# A fitted model's guesses for known or invented materials

When a pair of Ba_O and O_Ba antisite defects in barium oxide (BaO) in I4/mcm, No. 140 (charge: 0) is calculated with ML-r²SCAN, the defect formation energy E_form of a closely spaced antisite pair is 9.1 eV. When a (110) slab of Ba2Na4O in I4/mmm, No. 139 is calculated with ML-r²SCAN, the WF is 2.3 eV. We ran ML-r²SCAN on Mo7NbV10W9 in I4mm, No. 107 and found that its formation energy per atom is -0.1 eV per atom. We ran ML-r²SCAN+rVV10 with HSE06 band edges on Fd-3m LaRh2(110) on F-43m GaN(110) (remark: this method failed a lab check) and found that its n-type Schottky barrier is 1.1 eV. We ran ML-r²SCAN+rVV10 on BaSrCa2Sb2O in P21 (at 300 K) and found that its kL (no isotope scattering) is 2.6 W/m-K. When Sr2MgAs2 in Cmc21 is calculated with ML-HSEsol (remark: without LO-TO splitting), the ω_max(Γ) is 277 cm⁻¹. When a film of cubic NdSb (100) on cubic YN (100) is calculated with ML-r²SCAN+rVV10 with HSE06 band edges (remark: this method failed a lab check; 4f levels left out), the n-type Schottky barrier is 0.1 eV. We ran ML-r²SCAN on a (104) slab of AlPd3 in P4/nmm, No. 129 and found that its WF is 4.8 eV. When a dilute Au solute in Zr in P63/mmc is calculated with ML-r²SCAN, the enthalpy of solution from the pure element is -0.7 eV. When Zr3Rh12Al in P4/mmm is calculated with ML-r²SCAN, the estimated bandgap is 0.0 eV. When a (010) slab of GaISe in Pnma, No. 62 is calculated with ML-r²SCAN+D4, the E_vac − E_VBM is 6.2 eV. We ran ML-HSE06 on F6MnSn in R-3, No. 148 and found that its estimated bandgap is 4.0 eV. We ran ML-r²SCAN+rVV10 with HSE06 band edges on a film of hexagonal Co (0001) on hexagonal MoS2 (0001) (remark: this method failed a lab check) and found that its n-type Schottky barrier is 0.6 eV. When the (113) surface of Cs2Th3Rh9C11 in P41 is calculated with ML-r²SCAN+rVV10, the γ_surf is 1.2 J m⁻². We ran ML-r²SCAN+rVV10 on bilayer FeTeO3 (remark: this method failed a lab check) and found that its work of separation is 0.45 J m⁻². When Ir4Mn3Nb2 in C2/m, No. 12 is calculated with ML-r²SCAN, the unscreened plasma frequency is 2.6 eV.